## P4/nmm BaHCl(101) on Ia-3 In2O3(110)
ML-r²SCAN+rVV10 results
remark: this method failed a lab check
work of separation (WoS): 1.08 J/m^2

## Ag2MgSnTe4 (space group I-42m)
ML-r²SCAN+rVV10 results
remark: without LO-TO splitting
maximum zone-center phonon frequency (no LO-TO splitting): 245 cm^-1

## amorphous As41Ge20P13Se26
ML-r²SCAN+rVV10 results
remark: a learned potential made the glass
density ρ: 4.46 g/cm^3

## amorphous lanthanum aluminum zirconium oxynitride (Al/(La+Al+Zr) = 0.29, Zr/(La+Al+Zr) = 0.15, N/(N+O) = 0.43)
ML-r²SCAN with HSE06's shift results
remark: a learned potential made the glass; this method failed a lab check
predicted Tauc-plot optical bandgap: 3.23 eV

## F-type Sm2Si2O7, (2-10) face
ML-r2SCAN meta-GGA results
E_surf: 1.00 J/m^2

## CoGe(001)/hexagonal GaN(11-20) interface
ML-r²SCAN+rVV10 results
remark: this method failed a lab check
work of separation (WoS): 2.45 J/m^2

## Dy-Rh-In compound Dy2Rh3In (space group No. 166), (10-11) face
ML-r2SCAN meta-GGA results
work function φ: 3.25 eV

## Hf2TaAl (space group Cmcm)
ML-r2SCAN meta-GGA results
elastic shear modulus: 63 GPa

## As3 Be2 Ge2 P1 (space group No. 5), N replacing As (N_{As}), at the chemical potential limit most favorable to the defect
ML-r²SCAN with HSE06 band edges results
remark: further charges may be stable
energy of defect formation with the Fermi level at the gap centre: 2.58 eV

## Ca-Ga-Ta compound Ca2Ga2Ta (space group No. 15)
ML-r²SCAN+rVV10 results
predicted band gap: 0.00 eV

## mercury zinc telluride HgZn3Te4 (space group No. 31), Li replacing Zn (Li_{Zn})
ML-r²SCAN+rVV10 with HSE06 band edges results
remark: further charges may be stable
E(0/-) - E_VBM: 0.04 eV

## Pm-3m ScPd3(111) on I4/mmm PbF4(001)
ML-r²SCAN+rVV10 with HSE06 band edges results
remark: this method failed a lab check
n-SBH: -0.11 eV

## Sr5Tl2 (space group Pnma)
ML-r2SCAN meta-GGA results
formation energy per atom: -0.41 eV per atom

## NaTa0.25Sb0.75O3/PbTiO3 on Ba0.5Sr0.5TiO3(001)
an ML model of a dielectric-dependent hybrid + SOC results
remark: this method failed a lab check
valence band offset (first layer relative to the second layer): -1.76 eV

## Cs2 S3 Si1 (space group No. 2), (110) face
ML-RPBE results
hydrogen adsorption energy calculated with the RPBE functional: 1.45 eV

## amorphous Se0.42S0.26As0.21Si0.11
ML-HSE06 hybrid DFT results
remark: a learned potential made the glass
predicted bandgap without tail states: 2.62 eV

## Ir(100)/single-layer α-In2Se3 (octahedral In down) contact
ML-r²SCAN+rVV10 with HSE06 band edges results
remark: this method failed a lab check
n-SBH: 0.00 eV

## calcium nickel oxide CaNiO3 (space group No. 194), (10-10) face, from the bulk band edges
ML-HSE06 hybrid DFT results
E_vac − E_VBM: 6.08 eV

## In0.0625Ga0.9375As0.6875Sb0.3125/In0.375Al0.125Ga0.5As on In0.375Ga0.625As(001)
ML-HSE06 + SOC results
remark: this method failed a lab check
valence band offset (first layer relative to the second layer): 0.37 eV

## cadmium zinc sulfide Cd2ZnS3 (space group No. 44), (132) face
ML-r2SCAN meta-GGA results
E_surf: 0.49 J/m^2

## Er3Si5/β-Ga2O3(010) interface
ML-r2SCAN meta-GGA results
interface energy per unit area: -1.91 J/m^2

## Cr1 Mg4 N4 Se1 (space group No. 82), (112) face, from the bulk band edges
ML-r²SCAN+rVV10 results
E_vac − E_VBM: 4.89 eV

## silver scandium oxide Ag3ScO3 (space group No. 14), Sc-site vacancy (V_{Sc})
ML-HSE06 hybrid DFT results
remark: further charges may be stable
E(+/0) - E_VBM: 0.42 eV

## Mn2PdIn4 (space group I4/mmm)
ML-r2SCAN meta-GGA results
B0: 75 GPa